Calculated results with some random noise added

| crystal | space group | system | method | charge-state transition level (+/0) referenced to the VBM [eV] |
|---|---|---|---|---|
| monoclinic hafnia | P2_1/c | Al-on-Hf substitution neighboring a Nb-on-Hf substitution (AlHf–NbHf) | approximate DFT-HSE06 | 1.04 |
| rutile SnO2 | P42/mnm | In on Sn's site next to interstitial H | approximate DFT-HSE06 | 0.64 |